Values estimated by a neural network for materials that may not exist (not first-principles results):

## Li4SiO4 (Cmcm)
ML-DFT (r2SCAN) results
modulus of rigidity: 60 GPa

## KHIF7 (P-1)
ML-DFT (r2SCAN) results
modulus of rigidity: 7.7 GPa

## Ba6Pd2Zn (P-31m)
ML-DFT (r2SCAN) results
modulus of rigidity: 6.4 GPa

## CaSc3Co7Si2Pt4 (P3m1)
ML-DFT (r2SCAN) results
modulus of rigidity: 55 GPa